Estimates, from a fitted model

For each compound: ML-estimated band-gap energy [eV]; ML-estimated Debye temperature Θ_D [K]; ML-estimated thermal conductivity [W/(m K)]
EuHgGeTe4 = 1.2, 141, 0.57
Be3Mg2Se19SiZn12 = 3.1, 281, 2.78
Cd4P1.92As0.08Cl3 = 2.2, 195, 1.02
V3Bi15Cl2O29 = 2.6, 234, 0.87
Pb0.03Cd0.97I2 = 3.4, 124, 0.75
Hg3N2 = 0.9, 140, 3.06
CuGa0.78Cr0.22O2 = 2.7, 448, 3.71
Cs4Ti0.95Zr0.05O4 = 3.8, 163, 0.66
K3Zn(FeO2)5 = 2.1, 386, 3.65
Cs3Sb1.9Bi0.1Cl9 = 2.9, 150, 0.365
Lu4Hf2.5Zr0.5O12 = 5.4, 425, 2.35
Cu1.24Al0.9Se1.76 = 2.5, 273, 2.05
Ag3F3Sm = 2.4, 225, 3.87
Be3Cs2Se4 = 3.7, 217, 1.42
In3Cr0.9Rh0.1O6 = 2.5, 449, 4.88
Sr0.8Ca0.2TiO3 = 3.3, 547, 4.39
CuEu2IrO6 = 0.9, 340, 4.25
Na3WO4Br = 4.8, 266, 1.53
La2V2IO8.91Te0.09 = 3.4, 335, 1.80
ClGdS = 3.4, 252, 1.40
ErFeS3 = 0.79, 298, 1.71
Br9La2Rb3 = 5.1, 144, 0.59
monoclinic C2N2S2Ti [C2/m] = 2.2, 254, 3.23
FeBiWS0.24Se5.76 [P312] = 0.78, 169, 1.39